Values estimated by a neural network for known or invented materials.

We ran ML-r2SCAN+rVV10 on Sr10Sb4O3 in P4_2mc, no. 105 and found that its incompressibility is 44.9 GPa.
When LaFe6Ga4 in P-6m2, no. 187 is calculated with ML-r²SCAN, the incompressibility is 112 GPa.